Estimates, from a fitted model

For each compound: ML-estimated bulk modulus B [GPa]; ML-estimated ΔH_f [eV/atom]
Al₆O, 88 -0.58
Al₁.₇Ga₀.₃O₃, 238 -3.30
Fe(BrO3)3, 33.0 -0.25
Al0.96Si0.04, 79 -0.07
LiBrO₃, 30.4 -0.74
SrH₉Re, 26.5 -0.22
V₁₁Mn, 171 -0.05
ScCr(CoO₃)₂ [R-3], 157 -2.16
Sb₂Mg, 34.5 -0.27
Sr6Bi6S17, 45.3 -1.15
AlBrO, 36.7 -2.54
Mg₂FeCl₆, 25.6 -1.86
K₃Cu₂HO₆, 31.5 -1.11
H₇TiSeN₃O₄, 22.0 -0.86
Si₄N₁₅, 34.8 -0.02
FePt(OH)6, 64 -1.06